Values estimated by a neural network for possibly hypothetical materials (not calculations):

| formula | functional | remark | valence band offset of the first layer with respect to the second layer [eV] |
|---|---|---|---|
| CdS/Al0.5625Ga0.4375P0.3125Sb0.6875 heterojunction grown on InP(001) | ML-HSE06 + spin-orbit coupling | this method failed a lab check | -1.71 |
| In0.1875Al0.8125As0.125P0.875/Al0.25Ga0.75As0.375P0.625 heterojunction grown on GaAs(001) | ML-HSE06 + spin-orbit coupling | this method failed a lab check | -0.48 |